| crystal | symmetry | system | method | remark | result |
|---|---|---|---|---|---|
| ruthenium(0001)/single-layer phosphorene junction | - | - | ML-r²SCAN+rVV10 | - | unrelaxed work of adhesion 3.80 J m⁻² |
| BaO<sub>6</sub>Te<sub>4</sub> | Cm | - | ML-r²SCAN+U | - | bulk modulus B<sub>0</sub> 31.6 GPa |
| amorphous germanium-silicon-sulfur (32 at.% Ge, 20 at.% Si and 48 at.% S) | - | - | ML-r²SCAN+D3 | a learned potential made the glass | form. energy -0.29 eV/atom |
| Cu<sub>3</sub>O<sub>8</sub>Ru<sub>2</sub>Zr<sub>10</sub> (001) | Cmmm | - | ML-r2SCAN meta-GGA | - | surface energy γ 1.21 J m⁻² |
| ordered Ag<sub>2</sub>Te<sub>0.5</sub>S<sub>2.5</sub> | P-1 | - | ML-r2SCAN meta-GGA | - | conduction-band effective mass 0.60 m_0 |
| NiPd gate on amorphous alumina | - | - | ML-r2SCAN meta-GGA | a learned potential made the glass | unrelaxed W<sub>sep</sub> 1.26 J m⁻² |
| O<sub>13</sub>Se<sub>3</sub>Si<sub>3</sub>TeZn<sub>11</sub> | C2/c | - | ML-r2SCAN meta-GGA | - | hole effective mass m<sub>p</sub>* 2.78 m_0 |
| AuLi<sub>3</sub>O<sub>3</sub> (101) | P4<sub>2</sub>/mnm | - | ML-r2SCAN meta-GGA | - | ionisation energy 4.85 eV |
| amorphous tantalum-germanium-tellurium-sulfur (7 at.% Ta, 27 at.% Ge, 32 at.% Te and 34 at.% S) | - | - | ML-HSE06 hybrid DFT | a learned potential made the glass | estimated electronic band gap ignoring tail states 1.70 eV |
| zinc(0001)/single-layer zirconium trisulfide junction | - | - | ML-r²SCAN+rVV10 with HSE06 band edges | this method failed a lab check | E<sub>c</sub> − E<sub>F</sub> at the interface 0.09 eV |
| amorphous gallium-arsenic-sulfur (20 at.% Ga, 14 at.% As and 66 at.% S) | - | - | ML-r²SCAN+rVV10 | a learned potential made the glass | energy of formation from the elements -0.32 eV/atom |
| Al<sub>4</sub>Ni<sub>5</sub> (103) | I4/mmm | - | ML-r2SCAN meta-GGA | - | surface energy γ 2.03 J m⁻² |
| CaClGaMgO<sub>4</sub> | C2/c | - | ML-HSE06 hybrid DFT | - | estimated E<sub>g</sub> 5.08 eV |
| amorphous germanium-antimony-tellurium-sulfur (23 at.% Ge, 34 at.% Sb, 28 at.% Te and 15 at.% S) | - | - | ML-HSE06 hybrid DFT | a learned potential made the glass | estimated electronic band gap ignoring tail states 1.33 eV |
| Nb | - | Mg at infinite dilution | ML-r2SCAN meta-GGA | - | enthalpy of solution from the pure element 0.73 eV |
| Zr4Te3 | I-43d | - | ML-r2SCAN meta-GGA | - | room-temperature resistivity 118 μΩ-cm |
| Al<sub>3</sub>GdO<sub>7</sub>Sr | P-1 | - | ML-r2SCAN meta-GGA | - | shear modulus G 55 GPa |
| titanium containing dissolved strontium at 400 kelvin | - | - | ML-r2SCAN meta-GGA | - | Gibbs free energy of grain boundary segregation -0.53 eV |
| CdOs<sub>4</sub>Te<sub>7</sub> (10-11) | R3 | - | ML-r2SCAN meta-GGA | - | surface energy γ 0.72 J m⁻² |
| InP/InP0.5Sb0.5 on InP(001) | - | - | ML-HSE06 with spin–orbit coupling | this method failed a lab check | valence band lineup (InP measured from InP<sub>0.5</sub>Sb<sub>0.5</sub>) -0.94 eV |
| Ca<sub>2</sub>P<sub>4</sub>SiSn | I-4 | calcium antisite on the tin site, at the allowed chemical potentials that minimize its formation energy | ML-r²SCAN with HSE06 band edges | further charges may be stable | midgap formation energy 2.06 eV |
| AuBiFeO<sub>6</sub>Sc<sub>2</sub> | P2/m | - | ML-r2SCAN meta-GGA | - | shear modulus G 41.8 GPa |
| amorphous Ge<sub>19.8</sub>Y<sub>14.8</sub>Al<sub>1.4</sub>O<sub>64</sub> | - | - | ML-r2SCAN meta-GGA | a learned potential made the glass | form. energy -2.79 eV/atom |
| FeH<sub>6</sub>NaRhZr | I4/mmm | - | ML-r2SCAN meta-GGA | - | free-carrier plasma frequency 2.35 eV |